Output of a DFT surrogate for possibly hypothetical materials (not first-principles results):

Within ML-r2SCAN, BaAc<sub>2</sub>Al<sub>2</sub>TiO<sub>9</sub> (Cmmm) is found to have an energy of cohesion of 6.62 eV/atom.